Formula  Symmetry  System  Functional  Remark  Result
TaIn3N(010) surface  Pmn2_1  -  an ML model of the study of adsorption in HSE06+D4 (starting from r2SCAN+rVV10's structures)  -  adsorption energy of O by HSE06+D4 0.42 eV
amorphous 94.7SiO2-5.3Ta2O5 (mol%)  -  -  ML-r2SCAN with HSE06's shift  a learned potential made the glass; this method failed a lab check  predicted Tauc gap 5.99 eV
amorphous 98.5SiO2-1.5K2O (mol%)  -  -  ML-r2SCAN with HSE06's shift  a learned potential made the glass; this method failed a lab check  predicted Tauc gap 7.88 eV
Ag3Sn2Si3N6  I-43m  silver vacancy  ML-DD-RSH-CAM  further charges may be stable  transition level above valence band (0/-1) 0.09 eV
ordered Sc0.125Al0.875N  Cm  zirconium dopant on a scandium site, in the growth that favours it most  ML-r2SCAN with HSE06 band edges  further charges may be stable  formation energy with Fermi level in mid gap 0.28 eV
K3Y2BiO6  C2/m  -  an ML model of an optimally tuned hybrid with spin-orbit coupling  -  predicted band gap 4.70 eV
Cs8Ba2InI15(110) surface  Cmcm  -  ML-DFT (r2SCAN)  -  ionization energy 5.44 eV
Mg2Sn(111)/CaMg2N2(0001) heterostructure  -  -  ML-r2SCAN+rVV10 with HSE06 band edges  -  valence offset (film less substrate) 1.44 eV
Nd4Sm2O9  C2/m  -  ML-DFT (r2SCAN)  -  electronic permittivity 4.11
ZnAs2GeN4(100) surface  Pmn2_1  -  an ML model of the study of adsorption in HSE06+D4 (starting from r2SCAN's structures)  -  adsorption energy of O by HSE06+D4 1.83 eV
Na2MgSiO4  Pmn21  (160) surface  ML-DFT (r2SCAN)  -  surface energy 0.82 J/m2
Cs2Ba2NaAgF14  P-1  -  ML-hybrid DFT (HSE06)  -  predicted band gap 2.33 eV